## amorphous Ge30Se45S25
ML-r²SCAN+rVV10 results
remark: a learned potential made the glass
formation energy relative to the pure elements: -0.21 eV/atom